# Output of a DFT surrogate for materials that may not exist

Q: What does ML-DFT-r2SCAN give for zinc silicon arsenide (ZnSiAs2) (C222)?
A: The predicted band gap is 1.23 eV.